a-La0.6Hf0.4O1.03N0.44 in contact with 3C-SiC
functional: ML-r²SCAN with hybrid band edges
remark: a learned potential made the glass; this method failed a lab check
conduction band offset (insulator minus the semiconductor): 2.0 eV